Estimates for ideal, clean interfaces

Task: estimate the ML-estimated r2SCAN+rVV10 result for the orthorhombic Pb₃O₄(100)/rutile-type CoF₂(100) interface.
Answer: work of separation 0.75 J/m²

Task: estimate the ML-estimated r2SCAN+rVV10 result for the tetragonal Ba₃In₂O₆(001)/cubic TiCoSb(100) interface.
Answer: work of separation 1.38 J/m²

Task: estimate the ML-estimated r2SCAN+rVV10 result for the face-centered cubic Pt(110)/orthorhombic CaZrO₃(100) interface (remark: this method failed a lab check: work of separation).
Answer: work of separation 1.98 J/m²

Task: estimate the ML-estimated r2SCAN+rVV10 result for the tetragonal MnIr(110)/rhombohedral RbDyO₂(101̄4) interface (remark: this method failed a lab check: work of separation).
Answer: work of separation 1.97 J/m²

Task: estimate the ML-estimated r2SCAN+rVV10 result for P4/mmm MnPt(001) on R-3m RbErS2(0001) (remark: this method failed a lab check: work of separation).
Answer: work of separation 0.37 J/m²

Q: What does ML-estimated r2SCAN+rVV10 give for the cubic CuBr(110)/tetragonal CuInSe₂(110) interface?
A: The work of separation is 0.67 J/m².

Q: What does ML-estimated r2SCAN+rVV10 give for Pm-3m YMg(110) on P42/mnm MoO2(001)?
A: The work of separation is 2.81 J/m².

Task: estimate the ML-estimated r2SCAN+rVV10 result for the cubic TaN(100)/monoclinic Co₂Al₉(101) interface.
Answer: work of separation 2.52 J/m²